Values estimated by a neural network for possibly hypothetical materials

## monolayer SnO on Re(0001)
ML-r2SCAN+rVV10 results
unrelaxed work of separation: 1.65 J/m²

## monolayer WSSe (Se side down) on Ti3C2Cl2
ML-r2SCAN+rVV10 results
unrelaxed work of separation: 0.29 J/m²

## Ta(111)/monolayer WSSe (S side down)
ML-r2SCAN+rVV10 results
unrelaxed work of separation: 2.24 J/m²

## NiTe<sub>2</sub>/monolayer MoSi<sub>2</sub>N<sub>4</sub>
ML-r2SCAN+rVV10 results
unrelaxed work of separation: 0.29 J/m²